{"compound": "Hf7ScIn8Ir8", "space_group": "No. 189", "method": "ML-r2SCAN", "imaginary dielectric function ε_2 (interband only) at 1 eV": 27}
{"compound": "SrIn10Ag2", "space_group": "No. 69", "method": "ML-r2SCAN", "imaginary dielectric function ε_2 (interband only) at 1 eV": 74}
{"compound": "Mn4CoAl5", "space_group": "No. 123", "method": "ML-r2SCAN", "imaginary dielectric function ε_2 (interband only) at 1 eV": 33}
{"compound": "La2Mg4IrCu", "space_group": "No. 2", "method": "ML-r2SCAN", "imaginary dielectric function ε_2 (interband only) at 1 eV": 35}
{"compound": "HfMoZn3", "space_group": "No. 11", "method": "ML-r2SCAN", "imaginary dielectric function ε_2 (interband only) at 1 eV": 37}
{"compound": "Co2Ni3", "space_group": "No. 166", "method": "ML-r2SCAN", "imaginary dielectric function ε_2 (interband only) at 1 eV": 36}
{"compound": "Sc5CAs2", "space_group": "No. 55", "method": "ML-r2SCAN", "imaginary dielectric function ε_2 (interband only) at 1 eV": 23}
{"compound": "Zr6IrAu", "space_group": "No. 200", "method": "ML-r2SCAN", "imaginary dielectric function ε_2 (interband only) at 1 eV": 45}